Surrogate-model predictions

formula; theory; remark; separation work [J m-2]
P3112 V6C5(0001) on R-3c InF3(0001); ML-estimated r2SCAN+rVV10; this method failed a lab check: work of separation; 1.51